Machine-learning estimates, not calculations

ML-predicted r²SCAN+rVV10 run on η′-Cu6Sn5(100)/trigonal Zr5Te6(11-20) stack finished: work of separation = 1.42 J/m²
ML-predicted r²SCAN+rVV10 run on cubic Nb3Pt(100)/tetragonal TiGa3(112) stack finished: work of separation = 4.14 J/m²